Machine-learning estimates, not calculations

We ran ML-estimated r²SCAN+rVV10 on Pm-3m HoRh(110) on I4/mcm Fe2B(211) and found that its work of separation is 3.38 J/m².